These calculated values have been blurred a little, so none is exact

The first-neighbour pair formed by a vacancy on the Ga sublattice and substitutional N on the O site in β-Ga2O3 was studied in approximate HSE06 (remark: N_O–v_Ga(-4) may not be converged; N_O–v_Ga can rearrange into a lower defect), where its location of ε(-3/-4) above the valence band edge equals 3.51 eV.
Rhenium on the tungsten site in 2H-WS2 in P63/mmc was studied in approximate HSE06 (remark: the donor level of Re_W is probably too deep), where its (+1/0) level measured from the valence band maximum equals 1.09 eV.
A Ga_i interstitial beside Cd in place of one Ga atom in wurtzite GaN was studied in approximate HSE06, where its ε(+2/0) above the valence band maximum equals 2.44 eV.
Within approximate HSE06, a Hf_Zr substitution beside fluorine on the oxygen site in monoclinic ZrO2 is found to have a (+1/0) level measured from the valence band maximum of 5.53 eV.
The Al_Si-Se_Si complex in diamond cubic Si in Fd-3m was studied in approximate HSE06 (remark: at or just beyond a band edge in HSE06), where its 0/-1 charge-state transition energy above the VBM equals 1.57 eV.
Within approximate HSE06, a complex of Si on the Ga site and a V_In vacancy in InGaZnO4 in P2/m (an ordered alloy) (remark: Si_Ga–v_In can rearrange into a lower defect) is found to have a -1/-2 ionization level above the VBM of 1.31 eV.
Li on Mg's site next to Li on Mg's site in rock-salt MgO was studied in approximate HSE06, where its transition level above valence band (0/-1) equals 0.6 eV.
A complex of C on the O site and Sr on the Hf site in monoclinic HfO2 was studied in approximate HSE06, where its transition level for -2/-3 relative to the VBM equals 3.86 eV.
N on O's site next to Y on Al's site in α-Al2O3 was studied in approximate HSE06 (remark: the host may rearrange around N_O–Y_Al(+3)), where its (+3/+1) level measured from the valence band maximum equals 0.5 eV.
Within approximate HSE06, interstitial H beside a missing Ge atom in rutile GeO2 in P42/mnm (remark: the host may rearrange around v_Ge–H_i(0); v_Ge–H_i can rearrange into a lower defect) is found to have a ε(0/-2) − E_V of 0.85 eV.
The nearest-neighbour configuration of O at a site normally held by As and a single As vacancy in ZB GaAs was studied in approximate HSE06 (remark: the host may rearrange around O_As–v_As(0); O_As–v_As(-2) can rearrange into a lower defect; the host may rearrange around O_As–v_As(-2); O_As–v_As can rearrange into a lower defect), where its E(0/-2) − E_VBM equals 1.22 eV.
Within approximate HSE06, Sc on Hf's site next to Ti on Hf's site in Hf0.5Zr0.5O2 in hafnia's polar orthorhombic form, with Hf and Zr in alternate (001) planes (remark: the host may rearrange around Sc_Hf–Ti_Hf(+1)) is found to have a ε(+1/0) referenced to the valence band edge of 0.31 eV.
Within approximate HSE06, Be on the C site in diamond is found to have a +1/0 thermodynamic level (from VBM) of 0.58 eV.
Si substituting for Y as a nearest neighbour of Ge substituting for Y in cubic Y2O3 in Ia-3 was studied in approximate HSE06, where its ε(+3/+2) above the valence band maximum equals -0.08 eV.
Be on B's site next to Si on As's site in cubic BAs in F-43m was studied in approximate HSE06, where its position of the 0/-1 level above the VBM equals 0.57 eV.
Within approximate HSE06, a nearest-neighbor pair of N on the O site and B at a Si site in orthorhombic Si2N2O is found to have a +2/+1 level, VBM-referenced of 0.6 eV.
A nearest-neighbor pair of a vacancy on the C site and Ti substituting for Si in 4H-SiC was studied in approximate HSE06, where its transition level for 0/-1 relative to the VBM equals 1.96 eV.
Within approximate HSE06, the first-neighbour pair formed by the C-on-N substitution and an interstitial H atom in h-BN in P63/mmc (remark: C_N–H_i(-2) is lower with its parts further apart) is found to have a 0/-2 level relative to the VBM of 4.85 eV.
As on Si's site next to a vacancy of O in α-quartz SiO2 in P3221 was studied in approximate HSE06, where its 0/-1 charge-state transition energy above the VBM equals 5.88 eV.